Machine-learning estimates, not calculations

Calculations on P-43m Cu3VS4(110) on I-42d CuInS2(110) with estimated r²SCAN+rVV10 yield a work of separation of 0.79 J/m². With estimated r²SCAN+rVV10, we obtain for Fd-3m Fe3O4(100) on P-6m2 MoC(10-10) a work of separation of 3.61 J/m². With estimated r²SCAN+rVV10, we obtain for cubic LuS(100) grown on cubic ScAl3(110) a work of separation of 1.31 J/m². With estimated r²SCAN+rVV10, we obtain for a Na(110)/CrB-type YSi(111) stack (remark: this method has passed no lab check, and failed one on pairs that react) a work of separation of 0.83 J/m². With estimated r²SCAN+rVV10, we obtain for hexagonal PtSn(10-10) grown on cubic YPt3(100) a work of separation of 2.85 J/m². With estimated r²SCAN+rVV10, we obtain for cubic K2PtCl6(100) grown on rhombohedral BaSiF6(10-10) a work of separation of 0.47 J/m². With estimated r²SCAN+rVV10, we obtain for bcc Li(100) grown on L12 VIr3(100) a work of separation of 3.31 J/m². With estimated r²SCAN+rVV10, we obtain for a Ni(001)/B-terminated aluminium diboride-type AlB2(0001) stack (remark: this method has passed no lab check, and failed one on pairs that react) a work of separation of 4.36 J/m². With estimated r²SCAN+rVV10, we obtain for cubic NbC(100) grown on scheelite-type HfGeO4(001) (remark: this method failed a lab check: work of separation) a work of separation of 0.79 J/m². Calculations on perovskite SrBiO3(010) grown on cubic BaSnO3(110) with estimated r²SCAN+rVV10 yield a work of separation of 2.46 J/m². Calculations on rock-salt HoAs(100) grown on tetragonal SnO(001) with estimated r²SCAN+rVV10 (remark: this method failed a lab check: work of separation) yield a work of separation of 0.52 J/m². Calculations on orthorhombic Ir2Si(100) grown on rhombohedral RbLuS2(0001) with estimated r²SCAN+rVV10 (remark: this method failed a lab check: work of separation) yield a work of separation of 0.44 J/m².